Rough figures, taken from calculations and perturbed at random

approximate HSE06 predicts that C on O's site next to W on Hf's site in HfZrO4 in Pc (an ordered alloy) (remark: some electrons of C_O–W_Hf(-4) may be the host's own) has a -2/-4 level, VBM-referenced of 5.25 eV.
approximate HSE06 gives S on the P sublattice next to the In vacancy in zinc-blende InP in F-43m (remark: S_P–v_In can rearrange into a lower defect) a -1/-2 ionization level above the VBM of 0.62 eV.
approximate HSE06 gives the C_S-V_S complex in tungstenite (WS2) in P63/mmc a transition level above valence band (0/-1) of 0.96 eV.
approximate HSE06 predicts that the B monovacancy paired with C substituting for N at nearest-neighbour distance in bulk hexagonal BN (remark: C_N–v_B can rearrange into a lower defect) has a -1/-2 thermodynamic level (from VBM) of 3.67 eV.